Surrogate-model predictions

barium zinc fluoride (010) covered by tantalum disulfide (0001) was studied in ML-predicted r2SCAN+rVV10 (remark: this method failed a lab check: work of separation), where its work per unit area to separate the interface into two free surfaces equals 0.27 J/m².
Within ML-predicted r2SCAN+rVV10, aluminum(001) in contact with polar orthorhombic hafnia-structured hafnium oxide (210) (remark: this method failed a lab check: a work of adhesion's change between two substrates) is found to have a reversible work per unit area to separate the interface into two free surfaces of 1.31 J/m².
Within ML-predicted r2SCAN+rVV10, LaRh$_2$(100) covered by SrGa$_4$(112) is found to have a work per unit area to separate the interface into two free surfaces of 2.58 J/m².
Within ML-predicted r2SCAN+rVV10, tantalum hemicarbide (10-10) covered by Ti$_5$Al$_2$C$_3$(0001) is found to have a work per unit area to separate the interface into two free surfaces of 5.84 J/m².